These notes report only estimates from a machine-learned model of what the named methods would give, not calculations or measurements. Some random noise has been added.

In this work, the neutral-state binding energy for O at an interstitial site and Al occupying one Ti site in adjacent positions in the anatase TiO2 lattice at the ML-HSE06 level is 0.1 eV.
The neutral complex binding energy that ML-HSE06 assigns to a pair of adjacent defects in HfO2 (Pca21) comprising an interstitial Fe atom and an interstitial Ti atom is 0.77 eV.
The ML-HSE06 data give the binding energy (neutral pair relative to its separate neutral parts, positive if bound) for one Pt atom in place of a host N atom and H on the O sublattice on neighbouring sites in Si2N2O as 0.51 eV.
For substitutional Zn on the Ge site as a nearest neighbour of a single vanadium atom replacing Ge in rutile GeO2, ML-HSE06 gives the binding energy (neutral pair relative to its separate neutral parts, positive if bound) as 3.8 eV.
